Surrogate-model predictions

formula; system; theory; binding energy (positive if they attract) (Si_C(0) + Sn_C(+1) → Si_C–Sn_C(+1)) [eV]
4H-SiC; Si atom occupying a C site paired with a Sn atom occupying a C site; estimated HSE06; 0.38